Calculated results with some random noise added

With approximate HSE06, we obtain for the Al_Ga-Be_Ga complex in wurtzite GaN a 0/-1 charge-state transition energy above the VBM of 0.34 eV.